Estimates, from a fitted model

For each compound: ML-estimated Debye temperature θ_D [K]; ML-estimated Vickers hardness [GPa]; ML-estimated formation enthalpy per atom [eV/atom]; ML-estimated shear modulus [GPa]
Mn0.07Fe0.93NiGe is 360 4.82 -0.24 60
La0.75Be0.25Ru2Si2 is 381 9.2 -0.77 81
AgAlGeS4 is 270 3.48 -0.73 20.2
Imm2 ZnCe6As15 is 269 4.81 -0.99 41.1
Cu6Na2Ge3Cl2O16 is 351 4.31 -1.20 26.9
Zr2Ni0.33Fe0.67 is 245 5.4 -0.24 27.4
Rh3Li2B is 341 5.9 -0.34 56
Zn8Co2.48Ag2.52 is 301 3.67 -0.08 46.0